{"compound": "tetragonal copper molybdate (CuMoO₄)", "space_group": "P4₂/m, tetragonal", "system": "(0 0 1) surface", "method": "ML-r2SCAN+rVV10", "surface energy [J/m²]": 0.4}